| crystal | theory | remark | estimated Tauc gap [eV] |
|---|---|---|---|
| a-SiScOx (Si:Sc = 74:26) | ML-r2SCAN with HSE06's shift | a learned potential made the glass; this method failed a lab check | 6.2 |
| a-ScAlZrOx (Sc:Al:Zr = 52:30:18) | ML-r2SCAN with HSE06's shift | a learned potential made the glass; this method failed a lab check | 5.4 |
| a-Hf-Zr-Al-O-N (cation ratio Hf:Zr:Al = 66:17:17, N/(N+O) = 0.23) | ML-r2SCAN with HSE06's shift | a learned potential made the glass; this method failed a lab check | 3.8 |
| amorphous lanthanum tellurium magnesium oxide (Te/(La+Te+Mg) = 0.13, Mg/(La+Te+Mg) = 0.06) | ML-r2SCAN with HSE06's shift | a learned potential made the glass; this method failed a lab check | 4.1 |
| a-Se–S (91 at.% Se and 9 at.% S) | ML-r2SCAN with HSE06's shift | a learned potential made the glass; this method failed a lab check | 1.5 |
| a-Sn–Ge–Se (27 at.% Sn, 36 at.% Ge and 37 at.% Se) | ML-r2SCAN with HSE06's shift | a learned potential made the glass; this method failed a lab check | 0.5 |
| a-Ge–As–Sb–Se (6 at.% Ge, 5 at.% As, 21 at.% Sb and 68 at.% Se) | ML-r2SCAN with HSE06's shift | a learned potential made the glass; this method failed a lab check | 1.4 |
| amorphous silicon strontium yttrium oxide (Sr/(Si+Sr+Y) = 0.16, Y/(Si+Sr+Y) = 0.08) | ML-r2SCAN with HSE06's shift | a learned potential made the glass; this method failed a lab check | 6.6 |
| a-Ge–Si–As (6 at.% Ge, 29 at.% Si and 65 at.% As) | ML-r2SCAN with HSE06's shift | a learned potential made the glass; this method failed a lab check | 1.2 |
| amorphous Al61Co39 oxide | ML-r2SCAN with HSE06's shift | a learned potential made the glass; this method failed a lab check | 4.1 |
| a-SiAlLaOx (Si:Al:La = 52:32:16) | ML-r2SCAN with HSE06's shift | a learned potential made the glass; this method failed a lab check | 6.6 |
| a-SrGeSiOx (Sr:Ge:Si = 71:21:8) | ML-r2SCAN with HSE06's shift | a learned potential made the glass; this method failed a lab check | 4.4 |
| a-Ge–Te–Se (4 at.% Ge, 4 at.% Te and 92 at.% Se) | ML-r2SCAN with HSE06's shift | a learned potential made the glass; this method failed a lab check | 1.4 |
| a-LuHfLaSiOx (Lu:Hf:La:Si = 41:34:19:6) | ML-r2SCAN with HSE06's shift | a learned potential made the glass; this method failed a lab check | 5.5 |
| amorphous Al78Y11Si11 oxide | ML-r2SCAN with HSE06's shift | a learned potential made the glass; this method failed a lab check | 6.0 |
| Co–In–Ge metallic glass (91 at.% Co, 3 at.% In and 6 at.% Ge) | ML-r2SCAN with HSE06's shift | a learned potential made the glass; this method failed a lab check | 2.9 |
| a-Zr-Al-Hf-O-N (cation ratio Zr:Al:Hf = 59:21:20, N/(N+O) = 0.3) | ML-r2SCAN with HSE06's shift | a learned potential made the glass; this method failed a lab check | 3.5 |
| a-SiPNaBaOx (Si:P:Na:Ba = 62:16:15:7) | ML-r2SCAN with HSE06's shift | a learned potential made the glass; this method failed a lab check | 6.8 |
| a-Ge–Se–S (29 at.% Ge, 20 at.% Se and 51 at.% S) | ML-r2SCAN with HSE06's shift | a learned potential made the glass; this method failed a lab check | 2.1 |
| a-Ge–Si–Se (17 at.% Ge, 53 at.% Si and 30 at.% Se) | ML-r2SCAN with HSE06's shift | a learned potential made the glass; this method failed a lab check | 1.2 |
| amorphous W50Sc28Bi22 oxide | ML-r2SCAN with HSE06's shift | a learned potential made the glass; this method failed a lab check | 4.0 |
| a-Sb–Te–Se (3 at.% Sb, 29 at.% Te and 68 at.% Se) | ML-r2SCAN with HSE06's shift | a learned potential made the glass; this method failed a lab check | 0.9 |
| amorphous titanium silicon oxide (Ti0.79Si0.21O2) | ML-r2SCAN with HSE06's shift | a learned potential made the glass; this method failed a lab check | 4.2 |
| amorphous Ti53Ca28Ba19 oxynitride with 58% N | ML-r2SCAN with HSE06's shift | a learned potential made the glass; this method failed a lab check | 3.1 |
| a-TiHfNbOx (Ti:Hf:Nb = 50:31:19) | ML-r2SCAN with HSE06's shift | a learned potential made the glass; this method failed a lab check | 4.1 |
| a-InAlSnGeOx (In:Al:Sn:Ge = 49:24:20:7) | ML-r2SCAN with HSE06's shift | a learned potential made the glass; this method failed a lab check | 2.6 |
| a-As–Se–S (46 at.% As, 50 at.% Se and 4 at.% S) | ML-r2SCAN with HSE06's shift | a learned potential made the glass; this method failed a lab check | 1.5 |
| a-Si-Ca-Ba-O-N (cation ratio Si:Ca:Ba = 94:3:3, N/(N+O) = 0.8) | ML-r2SCAN with HSE06's shift | a learned potential made the glass; this method failed a lab check | 4.7 |
| amorphous hafnium phosphorus oxide (P/(Hf+P) = 0.23) | ML-r2SCAN with HSE06's shift | a learned potential made the glass; this method failed a lab check | 5.8 |
| a-NbSiTiOx (Nb:Si:Ti = 53:43:4) | ML-r2SCAN with HSE06's shift | a learned potential made the glass; this method failed a lab check | 4.5 |
| a-AlBPbOx (Al:B:Pb = 74:16:10) | ML-r2SCAN with HSE06's shift | a learned potential made the glass; this method failed a lab check | 4.8 |
| amorphous Sr55Ta45 oxide | ML-r2SCAN with HSE06's shift | a learned potential made the glass; this method failed a lab check | 5.2 |